# Neural-network predictions for real and hypothetical materials (not calculations)

At the ML-DFT-r2SCAN level, BaPtZn11 in C2/m shows a formation energy of -0.22 eV per atom. At the ML-DFT-HSE06 level, the (20-1) surface of Ca2TaN3 in C2/c (from the bulk band edges) shows an ionization energy of 4.03 eV. At the ML-DFT-r2SCAN level, DyTiP in P4/nmm, no. 129 shows a bulk modulus of 111 GPa. According to an ML model of a dielectric-dependent hybrid+SOC, the PbTiO3/YLuO3 interface grown on K0.5Ag0.5TaO3(001) (remark: this method failed a lab check) has a hole barrier from the first layer into the second of 0.67 eV. According to ML-DD-RSH-CAM with spin-orbit coupling, RbZnICl2 in P4/mbm, no. 127 has an estimated band gap of 5.37 eV. According to ML-DD-r2SCANH with spin-orbit coupling, CaTl6Zn3I14 in C2221, no. 20 has an estimated band gap of 3.84 eV. According to ML-DFT-r2SCAN, the (112) V2Co4CuSc surface in P4/mmm, no. 123 has a surface energy of 2.25 J/m². At the ML-DFT-r2SCAN level, CuAl5S8 thiospinel shows a hole mass of 1.54 m_e. At the ML-r2SCAN with hybrid band edges level, amorphous Ta0.6Al0.4O2.1 on GaAs (remark: a learned potential made the glass; this method failed a lab check) shows an electron barrier of 1.56 eV. According to ML-DFT-HSE06, PuOBr in P4/nmm, no. 129 has an electronic permittivity of 4.50. At the ML-r2SCAN+rVV10 level, melt-quenched amorphous WO3-In2O3-SnO2-MgO (molar ratio 38.4:16.3:25.6:19.8) (remark: a learned potential made the glass) shows a Young's modulus of 83 GPa. According to ML-r2SCAN+rVV10 with HSE06 band edges, MoTe2 monolayer in contact with Al(110) (remark: this method failed a lab check) has an electron barrier of 0.45 eV. According to ML-DFT-r2SCAN, Ti7Al2Mo2N7 in R-3m has a shear modulus of 159 GPa. According to ML-r2SCAN with hybrid band edges, a Tm0.9Si0.1O1.55/GaN stack (remark: a learned potential made the glass; this method failed a lab check; 4f levels left out) has an electron barrier of 1.72 eV. According to ML-r2SCAN+rVV10, the (001) Y12Sc3C7Cl18 surface in P4/mmm, no. 123 has a work function of 4.04 eV. At the ML-DFT-r2SCAN level, the (0001) surface of CoMo2N3 in P-6m2 shows a work function of 4.45 eV. According to ML-r2SCAN with HSE06's shift, melt-quenched amorphous Te49S22P17As12 (remark: a learned potential made the glass; this method failed a lab check) has an estimated Tauc gap of 0.79 eV. According to ML-DFT-r2SCAN, MgGeN2 in Pna21, no. 33 has a hole mass of 1.50 m_e. According to ML-DFT-r2SCAN, the (001) NiIrGa surface in C2/m, no. 12 has a surface energy of 1.80 J/m². At the ML-r2SCAN+rVV10 level, Ni(111) on LaAlO3(11−20) (rhombohedral perovskite structure) (remark: this method failed a lab check) shows a work of separation of 1.47 J/m². At the ML-r2SCAN, quasi-harmonic to first order level, Ti17AgSn4S28 in C2/m, no. 12 shows a mean linear thermal expansion at 300 K by r2SCAN of 14.7 10⁻⁶/K. According to ML-DFT-r2SCAN, ScMg5Ga6 in Cmmm, no. 65 has a shear modulus of 29.5 GPa. According to an ML model of a learned potential, melt-quenched amorphous Si0.64La0.22Y0.14O0.99N0.56 has a density of 4.07 g/cm³. According to ML-DFT-r2SCAN, MgGa2Cu12Au14 in C2/m, no. 12 has a bulk modulus of 147 GPa.